ML estimates for known or invented materials.

Calculations on Ti3Ru4Si in P4/mmm with ML-DFT (r2SCAN) yield a heat of formation of -0.87 eV atom⁻¹.